Estimates from a network trained on simulations for real and hypothetical materials

At the ML-r²SCAN level, Fe₄Sn₃Pd₆Au₇ (P-6m2, No. 187) shows a predicted band gap of 0.00 eV.